Machine-learning estimates for materials that may not exist.

Calculations on an a-Pb0.8Hf0.2O2 gate dielectric on Si with ML-r²SCAN with hybrid band edges (remark: a learned potential made the glass; this method failed a lab check) yield a conduction-band edge of Pb0.8Hf0.2O2 above that of Si of 0.21 eV.
With ML-r²SCAN with hybrid band edges, we obtain for amorphous Ti0.7Si0.3O1.22N0.52 on Ga2AsSb (remark: a learned potential made the glass; this method failed a lab check) a conduction-band edge of Ti0.7Si0.3O1.22N0.52 above that of Ga2AsSb of 1.15 eV.
With ML-r²SCAN with hybrid band edges, we obtain for an a-Al0.6Si0.4O1.03N0.44 gate dielectric on SiGe3 (remark: a learned potential made the glass; this method failed a lab check) a conduction-band edge of Al0.6Si0.4O1.03N0.44 above that of SiGe3 of 2.59 eV.
Calculations on an a-GaTaO4 gate dielectric on GaN with ML-r²SCAN with hybrid band edges (remark: a learned potential made the glass; this method failed a lab check) yield a conduction-band edge of GaTaO4 above that of GaN of 1.56 eV.
Calculations on an a-Al0.8La0.2O1.5 gate dielectric on 4H-SiC with ML-r²SCAN with hybrid band edges (remark: a learned potential made the glass; this method failed a lab check) yield a conduction-band edge of Al0.8La0.2O1.5 above that of 4H-SiC of 1.08 eV.
With ML-r²SCAN with hybrid band edges, we obtain for an a-Al2Sn2O7 gate dielectric on MoSe2 monolayer (remark: a learned potential made the glass; this method failed a lab check) a conduction-band edge of Al2Sn2O7 above that of MoSe2 of -0.74 eV.
With ML-r²SCAN with hybrid band edges, we obtain for an a-Ta0.6Nd0.4O2.1 gate dielectric on 4H-SiC (remark: a learned potential made the glass; this method failed a lab check; 4f levels left out) a conduction-band edge of Ta0.6Nd0.4O2.1 above that of 4H-SiC of 0.35 eV.
With ML-r²SCAN with hybrid band edges, we obtain for an a-Nb0.6Si0.4O2.3 gate dielectric on GaN (remark: a learned potential made the glass; this method failed a lab check) a conduction-band edge of Nb0.6Si0.4O2.3 above that of GaN of 1.16 eV.
Calculations on amorphous Zr0.6Sc0.4O1.8 on Ge with ML-r²SCAN with hybrid band edges (remark: a learned potential made the glass; this method failed a lab check) yield a conduction-band edge of Zr0.6Sc0.4O1.8 above that of Ge of 2.33 eV.
With ML-r²SCAN with hybrid band edges, we obtain for amorphous Si0.8V0.2O1.8N0.2 on GaN (remark: a learned potential made the glass; this method failed a lab check) a conduction-band edge of Si0.8V0.2O1.8N0.2 above that of GaN of 2.36 eV.
Calculations on an a-La0.6Be0.4O1.3 gate dielectric on MoS2 monolayer with ML-r²SCAN with hybrid band edges (remark: a learned potential made the glass; this method failed a lab check) yield a conduction-band edge of La0.6Be0.4O1.3 above that of MoS2 of 3.81 eV.
With ML-r²SCAN with hybrid band edges, we obtain for an a-Sr0.7Ge0.3O1.3 gate dielectric on GaN (remark: a learned potential made the glass; this method failed a lab check) a conduction-band edge of Sr0.7Ge0.3O1.3 above that of GaN of 1.40 eV.